compound & space group & case & theory & remark & result \\
\hline
P21 HfZrO4(001) [ferroelectric hafnia (100)] on R-3m Th3N4(0001) & - & - & ML-r2SCAN+rVV10 with HSE06 band edges & - & valence-band offset (HfZrO$_{4}$ minus Th$_{3}$N$_{4}$) -2.9 eV \\
IrSc$_{2}$O$_{6}$ & P$\bar{3}$1m, trigonal & - & ML-r²SCAN & without LO-TO splitting & maximum zone-center phonon frequency (no LO-TO splitting) 725 cm⁻¹ \\
KSc2Hf3B8O2 & P21/m & - & ML-r²SCAN & - & shear modulus μ 137 GPa \\
Sc$_{2}$InSb$_{3}$ & Cc, monoclinic & temp. 300 K & ML-r2SCAN+rVV10 & - & κ$_{lat}$ without phonon-isotope scattering 4 W m⁻¹ K⁻¹ \\
β-Al$_{1.5}$In$_{0.5}$O$_{3}$/β-Al$_{0.75}$Ga$_{1.25}$O$_{3}$ heterojunction, coherently strained to (010)-oriented β-Al$_{0.25}$Ga$_{1.75}$O$_{3}$ & - & - & an ML model of a dielectric-dependent hybrid+SOC & this method failed a lab check & conduction-band offset (β-Al$_{0.75}$Ga$_{1.25}$O$_{3}$ minus β-Al$_{1.5}$In$_{0.5}$O$_{3}$) 0.0 eV \\
BiPdYb & R$\bar{3}$, rhombohedral & (0001)-oriented surface & ML-r²SCAN & - & electron work function 3.6 eV \\
Sr2Si2Ge4Mo & C2/m & - & ML-r²SCAN & - & incompressibility 72 GPa \\
Cu$_{6}$ScZrSi$_{2}$ & P6$_{3}$/mmc, hexagonal & - & ML-r²SCAN & - & shear modulus μ 75 GPa \\
Fddd TiSi2(001) on R3m MoS2(0001) & - & - & ML-r2SCAN+rVV10 with HSE06 band edges & this method failed a lab check & Φ$_{Bn}$ 0.4 eV \\
Ca2Cu7O9 & P2/m & - & ML-HSE06 & - & estimated VBM–CBM gap 2.8 eV \\
LaAl4Ga6Te9S3 & P31 & N on Te's site, in the growth that favours it most & ML-r2SCAN with HSE06 band edges & further charges may be stable & defect formation energy E^f for a mid-gap Fermi level 2.4 eV \\
germanium disulphide & Fdd2, orthorhombic & substitutional Al impurity at the Ge site (Al$_{Ge}$) & ML-HSE06 & further charges may be stable & acceptor level (0/−1) above E$_{v}$ 0.8 eV \\
FeBiO3 & P63/mmc & (10-12) surface & ML-r2SCAN+U & - & surface formation energy 0.9 J m-2 \\
1:2 ordered perovskite barium magnesium niobium oxide & - & substitutional F impurity at the O site (F$_{O}$), at the allowed chemical potentials that minimize its formation energy & ML-r2SCAN with HSE06 band edges & further charges may be stable & defect formation energy E^f for a mid-gap Fermi level -1.1 eV \\
In$_{3}$Ir$_{2}$RhY$_{3}$ & P$\bar{6}$2m, hexagonal & (10$\bar{1}$0)-oriented surface & ML-RPBE & - & E$_{ad}$ of H using RPBE -0.5 eV \\
amorphous SiO2/HfO2 with an oxide layer of 75% C and 25% Ge & - & - & ML-r²SCAN & a learned potential made the glass; this method failed a lab check; the HfO2 is largely crystalline & V$_{th}$ shift -0.47 V \\